| Crystal | Symmetry | Case | Method | Remark | (-1/0) acceptor level above the valence band [eV] |
|---|---|---|---|---|---|
| tetragonal AgZn2InSe4 | I-42m, #121 | Ag vacancy defect (v_Ag) | ML-r2SCAN+rVV10 with HSE06 band edges | further charges may be stable | 0.05 |
| Sr2In2O5 | C2/m | Ge on Sr's site | ML-DFT-HSE06 | further charges may be stable | 3.26 |
| InSe | P63/mmc | F on Se's site | ML-r2SCAN+rVV10 with HSE06 band edges | further charges may be stable | 0.90 |
| Zn16SnSi7O32 | I-4 | N on O's site | ML-DFT-HSE06 | further charges may be stable | 2.61 |